# Properties predicted by machine learning for real and hypothetical materials (not first-principles results)

| Crystal | Symmetry | Functional | Electron effective mass me* along the c direction [m_e] |
|---|---|---|---|
| C6H6AgNbO4 | Cmcm | ML-r²SCAN+rVV10 | 3.0 |
| Sn₉H₁₆O₄ | P1, No. 1 | ML-r²SCAN+rVV10 | 1.23 |